Predictions of a model fitted to DFT for known or invented materials:

amorphous SiO<sub>2</sub>/HfO<sub>2</sub> with a mixed-oxide dipole layer (50% Tc, 50% Zr) was studied in ML-r2SCAN meta-GGA (remark: a learned potential made the glass; this method failed a lab check; the HfO2 is largely crystalline), where its threshold-voltage change (ΔV<sub>TH</sub>) equals -0.204 V.
amorphous SiO2/HfO2 with an oxide layer of 50% Ho and 50% Ta was studied in ML-r2SCAN meta-GGA (remark: a learned potential made the glass; this method failed a lab check; the HfO2 is largely crystalline), where its threshold-voltage change (ΔV<sub>TH</sub>) equals -0.150 V.
amorphous SiO<sub>2</sub>/HfO<sub>2</sub> with a mixed-oxide dipole layer (75% Ag, 25% Zr) was studied in ML-r2SCAN meta-GGA (remark: a learned potential made the glass; this method failed a lab check; the HfO2 is largely crystalline), where its threshold-voltage change (ΔV<sub>TH</sub>) equals -0.843 V.
amorphous SiO<sub>2</sub>/HfO<sub>2</sub> with a mixed-oxide dipole layer (75% Tl, 25% Ti) was studied in ML-r2SCAN meta-GGA (remark: a learned potential made the glass; this method failed a lab check; the HfO2 is largely crystalline), where its threshold-voltage change (ΔV<sub>TH</sub>) equals -0.995 V.